Output of a DFT surrogate for materials that may not exist (not simulated directly):

ML-r2SCAN+U predicts that the (2-1-11) facet of barium magnesium fluoride (BaMg₂F₆) (space group P-31m) has a valence band maximum below the vacuum level of 8.43 eV.